monoclinic Mg₅Rh(CN₂)₆ (C2/m) by ML-r²SCAN → heat of formation -0.51 eV atom⁻¹